ScNbF7 in Fmmm
functional: ML-r2SCAN+rVV10
electron effective mass: 4.6 mₑ

Pb2Lu2O5 in P-4m2
functional: ML-r2SCAN
electron effective mass: 0.48 mₑ